Estimates for ideal, clean interfaces

ML-r²SCAN+rVV10 predicts that Zr₅Te₄ (100) (I4/m)/LaH₂ (111) (Fm3̄m) has a work of separation of 0.8 J/m².
ML-r²SCAN+rVV10 gives CoGa₃ (111) (P4₂/mnm)/LiGa (111) (Fd3̄m) a work of separation of 1.5 J/m².
ML-r²SCAN+rVV10 predicts that ThRh₃ (100) (Pm3̄m)/TiRe (100) (Pm3̄m) has a work of separation of 5.9 J/m².
ML-r²SCAN+rVV10 predicts that CaTiO₃ (100) (Pnma)/GeTe (112̄0) (R3m) has a work of separation of 0.5 J/m².